Estimates for ideal, clean interfaces

With ML-r2SCAN+rVV10, we obtain for a CuAl2(101) (I4/mcm)/BiOBr(001) (P4/nmm) stack (remark: this method failed a lab check: work of separation) a work of separation of 0.26 J/m².

With ML-r2SCAN+rVV10, we obtain for the V-terminated aluminium diboride-structured VB2(0001)/Ni(111) interface (remark: this method has passed no lab check, and failed one on pairs that react) a work of separation of 5.47 J/m².

With ML-r2SCAN+rVV10, we obtain for a CoSi(110) (P213)/KAuO2(010) (Pmmm) stack (remark: this method failed a lab check: work of separation) a work of separation of 0.42 J/m².

Calculations on an YB12(100) (Fm-3m)/TiTc(111) (Pm-3m) stack with ML-r2SCAN+rVV10 yield a work of separation of 5.09 J/m².

Calculations on P63/mmc BaNiO3(11-20) on Cmcm SnSe(010) with ML-r2SCAN+rVV10 yield a work of separation of 0.78 J/m².

With ML-r2SCAN+rVV10, we obtain for Pnma SrCaGe(001) on Pnma Sr2Si(010) a work of separation of 1.03 J/m².

Calculations on a NbSi2(10-11) (P6222)/FePt(101) (P4/mmm) stack with ML-r2SCAN+rVV10 yield a work of separation of 3.64 J/m².

Calculations on R-3m Bi(01-12) on P42/mnm MgTa2O6(100) with ML-r2SCAN+rVV10 (remark: this method failed a lab check: work of separation) yield a work of separation of 0.31 J/m².

With ML-r2SCAN+rVV10, we obtain for a Ti3Ge(101) (I-4)/Nb5Te4(100) (I4/m) stack a work of separation of 2.05 J/m².

With ML-r2SCAN+rVV10, we obtain for the rock salt-structured VN(110)/Al(001) interface (remark: this method has passed no lab check, and failed one on pairs that react) a work of separation of 2.7 J/m².

With ML-r2SCAN+rVV10, we obtain for an Ir(100) (Fm-3m)/Ti5Te4(110) (I4/m) stack a work of separation of 2.84 J/m².

Calculations on P63/mmc Ti3AlC2(0001) on I4/mcm Hf2Ge(112) with ML-r2SCAN+rVV10 yield a work of separation of 3.84 J/m².

Calculations on a LaCuO3(10-14) (R-3c)/Nb2GaC(0001) (P63/mmc) stack with ML-r2SCAN+rVV10 yield a work of separation of 6.09 J/m².

With ML-r2SCAN+rVV10, we obtain for Pnma NiSi(001) on R-3m KLaO2(0001) (remark: this method failed a lab check: work of separation) a work of separation of 0.48 J/m².

Calculations on an Ag(110) (Fm-3m)/ThCl4(001) (I41/amd) stack with ML-r2SCAN+rVV10 (remark: this method failed a lab check: work of separation) yield a work of separation of 0.47 J/m².

Calculations on Pm-3m ScPt(110) on Fd-3m ZrMo2(110) with ML-r2SCAN+rVV10 yield a work of separation of 3.38 J/m².